According to ML-r²SCAN, a neutral vacant nitrogen site in cubic Zn4P6N12Se (I-43m) (N-rich) has a defect formation enthalpy ΔH_f of 4.0 eV. At the ML-r²SCAN level, an orthorhombic Al7Ag4Ca3(130) slab (Immm) shows a workfunction of 3.7 eV. At the ML-r²SCAN level, a monoclinic Cr2Pu2C3(001) slab (C2/m) shows a γ_surf of 1.6 J/m^2. According to an ML model of the study of adsorption in HSE06 (starting from r²SCAN's structures), the (130) surface of Na2TlNbS4 (Fmm2) has an adsorption energy E_ads of CO calculated with the HSE06 hybrid functional of -0.2 eV. At the ML-r²SCAN level, a-SiO2/a-HfO2 (oxide layer: 75% Al + 25% La) (remark: a learned potential made the glass; this method failed a lab check; the HfO2 is largely crystalline) shows a V_t shift of -0.16 V. According to ML-HSE06+SOC, the In0.8125Al0.1875As0.625P0.375/ZnTe0.5625S0.4375 interface, strained to InP (001) (remark: this method failed a lab check) has a CBO (ZnS0.4375Te0.5625 − In0.8125Al0.1875As0.625P0.375) of 0.7 eV. According to ML-r²SCAN, a rhombohedral CoTc2Mo2(01-15) slab (R-3m) has a workfunction of 4.7 eV. According to ML-r²SCAN+rVV10, a two-layer InSiTe3 slab (remark: this method failed a lab check) has an energy per unit area required to separate the layers of 0.26 J/m^2. At the ML-r²SCAN level, a-SiO2/a-HfO2 (oxide layer: 75% Ce + 25% Li) (remark: a learned potential made the glass; this method failed a lab check; the HfO2 is largely crystalline) shows a V_t shift of -0.61 V. According to ML-DD-RSH-CAM, a silicon substitutional on aluminum in cubic ordered In0.75Al0.25P (P-43m) (remark: further charges may be stable) has an acceptor level (-/0) above E_v of 2.2 eV. According to ML-r²SCAN+rVV10, monoclinic potassium ditungstate (C2/c) has an estimated bandgap energy of 4.6 eV. At the ML-r²SCAN level, orthorhombic CuPd8Sb2 (Immm) shows a plasma energy of 4.4 eV. At the ML-r²SCAN+rVV10 level, orthorhombic cesium tetrabromozincate (Pnma) shows a m_h* of 2.0 m_e. At the ML-r²SCAN level, rhombohedral PdSnIn2Cr4O18 (R-3m) shows a shear modulus of 27 GPa. At the ML-HSE06+SOC level, In0.0625Al0.9375As0.4375P0.5625/GaAs on InP(001) (remark: this method failed a lab check) shows a VBO (In0.0625Al0.9375As0.4375P0.5625 − GaAs) of -0.7 eV. At the ML-r²SCAN level, monoclinic Ga2Au5Cu4 (C2/m) shows a formation enthalpy of -0.1 eV atom⁻¹. At the ML-HSE06 level, Na2NiN6 (P4/mmm) (remark: without LO-TO splitting) shows a maximum zone-center phonon frequency (no LO-TO splitting) of 2247 cm-1. According to ML-r²SCAN+rVV10, glassy Si0.59Al0.37Ga0.04O0.667N0.752 (remark: a learned potential made the glass) has a density ρ of 3.0 g cm⁻³. According to ML-r²SCAN+rVV10, ML GaTe contacted by Ti(10-11) has a W_ad (unrelaxed) of 3.2 J/m^2. According to ML-RPBE, a tetragonal Au11As(110) slab (P4/mmm) has a DFT-RPBE adsorption energy E_ads of H of 0.1 eV. According to ML-r²SCAN, Er3As8P6N4 (Cm) has a plasma energy of 1.7 eV. At the ML-r²SCAN with HSE06 band edges level, a fluorine-on-oxygen antisite defect in monoclinic Ti4Sr2BO9F5 (C2/m) (remark: further charges may be stable) shows a donor level (0/+) above E_v of 3.6 eV. According to ML-r²SCAN, orthorhombic ZnSi3O7 (Pmn21) has an estimated bandgap energy of 5.0 eV. At the ML-r²SCAN with HSE06 band edges level, a barium-on-lanthanum antisite defect in monoclinic LaBa2SbO6 (P21/c) (in the growth that favours it most) (remark: further charges may be stable) shows a defect formation energy at mid-gap of -0.2 eV. According to ML-r²SCAN+U, SrCu2Pb2O8 (P-1) has an estimated bandgap energy of 0.9 eV. At the ML-r²SCAN level, orthorhombic Au2Zn9Al4Ca6 (Cmmm) shows a bulk modulus K of 58 GPa. At the ML-r²SCAN+rVV10 level, orthorhombic In3Mg3Er2 (Pmmm) shows a shear modulus of 41 GPa. At the ML-r²SCAN level, tetragonal GaRhYSb3 (P4/nmm) shows an electrical resistivity at 300 K of 47 μΩ·cm. According to ML-r²SCAN with HSE06 band edges, a vacant beryllium site in tetragonal NiBeGe2As4 (I-4) (remark: further charges may be stable) has an acceptor level (-/0) above E_v of 0.1 eV. At the ML-r²SCAN level, Mo3Ru (Pm-3n) shows a bulk modulus K of 290 GPa. At the ML-r²SCAN level, the largely disordered CuMo/HfSiO4 interface (remark: a learned potential made the glass) shows a W_sep (unrelaxed) of 1.6 J/m^2. According to ML-r²SCAN+rVV10, tetragonal NbRb2Br2F4 (I4/mmm) has a formation enthalpy of -2.8 eV atom⁻¹.